Output of a DFT surrogate for real and hypothetical materials (not first-principles results).

According to ML-r2SCAN, Li₆O(AsO₄)Br (F4̄3m, cubic) has an electronic permittivity by r2SCAN of 2.79.